Machine-learning estimates for possibly hypothetical materials (not calculations).

ML-r2SCAN+rVV10 run on LiTlBr4 (#14), (011) surface finished: ionization potential (IP) = 7.5 eV